Estimates for ideal, clean interfaces

[ML-estimated r2SCAN+rVV10] tetragonal NbTe4(100)/cubic CaSe(100) stack (remark: this method failed a lab check: work of separation): interface separation energy = 0.31 J/m2
[ML-estimated r2SCAN+rVV10] orthorhombic Zr2Se(100)/cubic YbHg(110) stack: interface separation energy = 1.77 J/m2
[ML-estimated r2SCAN+rVV10] monoclinic ZrTe3(001)/tetragonal NaMgAs(001) stack (remark: this method failed a lab check: work of separation): interface separation energy = 0.4 J/m2
[ML-estimated r2SCAN+rVV10] orthorhombic PdGe(011)/hexagonal MoN(10-11) stack: interface separation energy = 2.37 J/m2
[ML-estimated r2SCAN+rVV10] cubic YAg(110)/cubic ZnTe(100) stack (remark: this method failed a lab check: work of separation): interface separation energy = 1.53 J/m2
[ML-estimated r2SCAN+rVV10] orthorhombic LaAsTe(101)/tetragonal AuBr(001) stack: interface separation energy = 0.29 J/m2
[ML-estimated r2SCAN+rVV10] cubic Cu(100)/tetragonal NbIr(101) stack: interface separation energy = 3.87 J/m2
[ML-estimated r2SCAN+rVV10] orthorhombic Ca2Al2O5(010)/orthorhombic RuAs2(010) stack: interface separation energy = 1.19 J/m2